Task: estimate the ML-r2SCAN result for a Ti3Au contact on AlGaN2(0001).
Answer: interfacial energy -0.60 J m⁻²

Task: estimate the ML-r2SCAN result for α-FeSi2 on BP(110).
Answer: interfacial energy 2.00 J m⁻²

Q: What does ML-r2SCAN give for a Rh2Si contact on Cd2SeTe(110)?
A: The interfacial energy is 1.15 J m⁻².

Task: estimate the ML-r2SCAN result for a NiB contact on Si(111), with Pt segregation.
Answer: interfacial energy 0.01 J m⁻²

Q: What does ML-r2SCAN give for a ScRh3 contact on ZnS(001)?
A: The interfacial energy is -0.17 J m⁻².

Task: estimate the ML-r2SCAN result for a Sc3CoC4 contact on N-terminated diamond(001).
Answer: interfacial energy 1.60 J m⁻²

Q: What does ML-r2SCAN give for IrSi on BAs(001)?
A: The interfacial energy is 1.25 J m⁻².

Task: estimate the ML-r2SCAN result for a VB2 contact on ZnS(001).
Answer: interfacial energy 1.44 J m⁻²

Task: estimate the ML-r2SCAN result for a CoSn2 contact on AlGaN2(10-10).
Answer: interfacial energy 1.69 J m⁻²

Q: What does ML-r2SCAN give for an OsO2 contact on Si(001), with Te segregation?
A: The interfacial energy is -3.03 J m⁻².

Task: estimate the ML-r2SCAN result for a Ti2Ga contact on AlGaSb2(110).
Answer: interfacial energy 0.78 J m⁻²

Task: estimate the ML-r2SCAN result for Al on AlP(110).
Answer: interfacial energy 1.04 J m⁻²

Task: estimate the ML-r2SCAN result for YPt2 on 6H-SiC(0001).
Answer: interfacial energy 1.17 J m⁻²

Task: estimate the ML-r2SCAN result for a CoAl contact on diamond(110).
Answer: interfacial energy 4.13 J m⁻²

Q: What does ML-r2SCAN give for a HfGe contact on CdZnTe2(110)?
A: The interfacial energy is 0.83 J m⁻².

Q: What does ML-r2SCAN give for Sr on F-terminated diamond(111)?
A: The interfacial energy is -6.30 J m⁻².

Task: estimate the ML-r2SCAN result for Ti2Pd on InAs(001).
Answer: interfacial energy 0.04 J m⁻²

Task: estimate the ML-r2SCAN result for an Ir contact on AlSb(001).
Answer: interfacial energy -0.26 J m⁻²

Task: estimate the ML-r2SCAN result for Eu on α-Ga2O3(0001).
Answer: interfacial energy -5.43 J m⁻²

Q: What does ML-r2SCAN give for a Re contact on InAlAs2(001)?
A: The interfacial energy is 1.50 J m⁻².

Task: estimate the ML-r2SCAN result for a PtAl2 contact on Si(110), with Zn segregation.
Answer: interfacial energy 0.99 J m⁻²

Task: estimate the ML-r2SCAN result for a ScSi contact on Ga2AsP(110).
Answer: interfacial energy -0.21 J m⁻²

Task: estimate the ML-r2SCAN result for a TiCu contact on AlAs(110).
Answer: interfacial energy 0.34 J m⁻²

Task: estimate the ML-r2SCAN result for WNi4 on Ga2AsP(110).
Answer: interfacial energy 0.70 J m⁻²

Q: What does ML-r2SCAN give for a ScRh3 contact on CdZnTe2(001)?
A: The interfacial energy is 0.21 J m⁻².

Q: What does ML-r2SCAN give for Mo on ZnS(001)?
A: The interfacial energy is 1.40 J m⁻².

Q: What does ML-r2SCAN give for a Ca2In contact on GaAs(001)?
A: The interfacial energy is -1.13 J m⁻².

Task: estimate the ML-r2SCAN result for a MgGa2 contact on Si(110).
Answer: interfacial energy 0.77 J m⁻²

Task: estimate the ML-r2SCAN result for an Au3Cu contact on InP(001).
Answer: interfacial energy 0.52 J m⁻²

Q: What does ML-r2SCAN give for a PdSn contact on Si(110), with C segregation?
A: The interfacial energy is 0.98 J m⁻².

Task: estimate the ML-r2SCAN result for a SrNi2 contact on c-BN(001).
Answer: interfacial energy 3.03 J m⁻²

Q: What does ML-r2SCAN give for α-FeSi2 on 6H-SiC(0001)?
A: The interfacial energy is 1.51 J m⁻².